## Fm-3m LiF(100) on Fm-3m SrO(100), fit 2
ML-r2SCAN+rVV10 with HSE06 band edges results
valence band offset of LiF with respect to SrO: -4.18 eV

## enargite-type copper selenophosphate (010)/cubic copper niobium selenide (100) stack
ML-r2SCAN+rVV10 with HSE06 band edges results
valence band offset of Cu3PSe4 with respect to Cu3NbSe4: 0.25 eV

## cubic strontium fluoride (110)/sodalite-type tetracalcium trialuminate (100) stack
ML-r2SCAN+rVV10 with HSE06 band edges results
valence band offset of SrF2 with respect to Ca4Al6O13: -2.36 eV

## rhombohedral MgAl2Se4 (0001)/cubic magnesium selenide (100) stack
ML-r2SCAN+rVV10 with HSE06 band edges results
valence band offset of MgAl2Se4 with respect to MgSe: 0.00 eV

## Fdd2 Ba3P4(010) on Cmcm Ta3N5(001)
ML-r2SCAN+rVV10 with HSE06 band edges results
valence band offset of Ba3P4 with respect to Ta3N5: 1.35 eV

## orthorhombic dicalcium silicide (100)/cubic tin selenide (100) stack, lattice match 3
ML-r2SCAN+rVV10 with HSE06 band edges results
valence band offset of Ca2Si with respect to SnSe: -0.02 eV

## rhombohedral KPrS2 (10-14)/hexagonal tungsten diselenide (0001) stack, lattice match 2
ML-r2SCAN+rVV10 with HSE06 band edges results
remark: 4f levels left out
valence band offset of KPrS2 with respect to WSe2: -0.39 eV

## orthorhombic barium titanate (100)/rhombohedral gallium oxide (01-12) stack
ML-r2SCAN+rVV10 with HSE06 band edges results
valence band offset of BaTiO3 with respect to Ga2O3: 0.51 eV

## PbFCl-type neodymium oxychloride (001)/β-Mg2V2O7 (001) stack
ML-r2SCAN+rVV10 with HSE06 band edges results
remark: 4f levels left out
valence band offset of NdOCl with respect to Mg2V2O7: 0.44 eV

## tetragonal AlInP2 (112) [zincblende (110)]/rhombohedral Ba3W2O9 (01-12) stack
ML-r2SCAN+rVV10 with HSE06 band edges results
valence band offset of AlInP2 with respect to Ba3W2O9: 3.04 eV

## palmierite-type barium orthovanadate (01-12)/rhombohedral cesium germanium iodide (11-20) stack
ML-r2SCAN+rVV10 with HSE06 band edges results
valence band offset of Ba3V2O8 with respect to CsGeI3: -2.21 eV

## trigonal germanium dioxide (10-11)/tetragonal silver indium sulfide (110) stack
ML-r2SCAN+rVV10 with HSE06 band edges results
valence band offset of GeO2 with respect to AgInS2: -2.85 eV